Estimates, from a fitted model

ML-estimated θ_D [kelvins]:
CuCoSi 450
YbPd₂ 210
YSiBi₂N 180
SbInTeSe₂ 160
monoclinic NbIr₂Pb₂ [Cc, No. 9] 170
ordered BaTe₀.₅S₀.₅ 190
TaAg3Se4 140
BaAgSb₀.₉₂P₀.₀₈ 220